- Y6Ga11NO24 (space group P21/c), interstitial N: ML-DFT-HSE06 (remark: further charges may be stable) transition level above valence band (+1/0) 1.94 eV
- ZnAlPTe (space group C2/c): ML-HSEsol static permittivity 10.1
- ZrIr3(110)/Al2TiO5(010) interface: ML-r2SCAN+rVV10 with HSE06 band edges (remark: this method failed a lab check) electron barrier 0.72 eV
- Rb4Na6Tc5At30 (space group C2/m): ML-r2SCAN+rVV10 mean electron mass 4.0 m_e
- CsFeO2 (space group Pna21): ML-HSE06, on the structure from r2SCAN+U electronic permittivity 3.50
- LuNbO4 (space group P2/c), O vacancy: ML-DFT-HSE06 (remark: further charges may be stable) transition level above valence band (0/-1) 4.43 eV
- Er2Pt/CdSe(0001) contact: ML-r2SCAN with HSE06 band edges (remark: this method failed a lab check; 4f levels left out) electron barrier -0.57 eV
- glassy AlSiBPOx (Al:Si:B:P = 73:12:9:6): ML-DFT-r2SCAN (remark: a learned potential made the glass) static dielectric constant 6.98
- AgZnBeGaTe4 (space group I-4): ML-r2SCAN+rVV10 bulk modulus 53 GPa
- BeTe(110) with a SmSI(0001) overlayer: ML-r2SCAN+rVV10 with HSE06 band edges (remark: 4f levels left out) valence offset (film less substrate) -1.20 eV
- amorphous Sn41Zn37In15Si7 oxide: ML-DFT-r2SCAN (remark: a learned potential made the glass) static dielectric constant 14.0
- Fe4In3 (space group I4/mmm), (001)-oriented surface: ML-RPBE adsorption energy of OH by RPBE 0.16 eV
- ordered MnTe0.75S0.25 (space group P-3m1), Te-site Au: ML-DD-RSH-CAM (remark: further charges may be stable) transition level above valence band (+1/0) 0.30 eV
- Nb5Si3 on Ge(110): ML-r2SCAN with HSE06 band edges (remark: this method failed a lab check) electron barrier 0.51 eV
- LaCu2 on In2AsP(001): ML-r2SCAN with HSE06 band edges (remark: this method failed a lab check) electron barrier -0.37 eV
- Ca2Hf3S8 (space group Pbam), S on Hf's site: ML-DD-RSH-CAM (remark: further charges may be stable) transition level above valence band (+1/0) 0.82 eV